Learned estimates of DFT results for possibly hypothetical materials (not calculations).

Calculations on a SnAsTe(10-13) slab (P-3m1) with ML-RPBE yield an adsorption energy of atomic oxygen at the GGA-RPBE level of 0.88 eV.
With ML-r2SCAN meta-GGA, we obtain for PrAu2In (Fm-3m) a plasma frequency ω<sub>p</sub> of 5.91 eV.
With ML-r²SCAN+rVV10 with HSE06 band edges, we obtain for a film of Pb(001) on Li<sub>3</sub>PO<sub>4</sub>(010) an electron Schottky barrier of 4.47 eV.
With ML-r²SCAN+rVV10, we obtain for BaCl<sub>2</sub>(001) on TiO<sub>2</sub>(100) [P4<sub>2</sub>/mnm] (remark: this method failed a lab check) an ideal work of separation (W<sub>sep</sub>) of 0.45 J m⁻².
With ML-r²SCAN+U, we obtain for a neutral oxygen vacancy (VO) in Ca<sub>7</sub>NiO<sub>8</sub> (P4/mmm) (O-rich chemical potentials) an energy of formation of 6.15 eV.
With ML-r2SCAN meta-GGA, we obtain for Y<sub>36</sub>Zn<sub>14</sub>Si<sub>2</sub>AgSn<sub>7</sub> (Pmm2) an estimated band gap E<sub>g</sub> of 0.00 eV.
Calculations on a Zr<sub>15</sub>Sc<sub>3</sub>Rh<sub>2</sub>(010) slab (Cm) with ML-DFT-LDA yield a work function of 3.85 eV.
Calculations on β-Al<sub>0.25</sub>In<sub>0.5</sub>Ga<sub>1.25</sub>O<sub>3</sub>/β-In<sub>0.5</sub>Al<sub>1.5</sub>O<sub>3</sub>, strained to β-Ga<sub>2</sub>O<sub>3</sub> (010) with an ML model of a dielectric-dependent hybrid + spin-orbit coupling (remark: this method failed a lab check) yield an E<sub>c</sub>(second layer) - E<sub>c</sub>(first layer) of 1.13 eV.
With ML-r²SCAN with HSE06 band edges, we obtain for a nitrogen-for-oxygen substitution (NO) in BaHf(BO<sub>3</sub>)<sub>2</sub> (R-3) (remark: further charges may be stable) a (0/1+) donor level above the valence band of 1.27 eV.
Calculations on Ru in Ni at 550 K with ML-r2SCAN meta-GGA yield a Gibbs energy of GB segregation of -0.23 eV.
With ML-r2SCAN meta-GGA, we obtain for ZnMnSiO4 (R-3) a rigidity modulus of 32.7 GPa.
Calculations on K<sub>6</sub>Sr<sub>2</sub>Mn<sub>13</sub>Sn<sub>3</sub>Cl<sub>42</sub> (P-1) with ML-r²SCAN+U+rVV10 yield a hole mass of 10.0 m_0.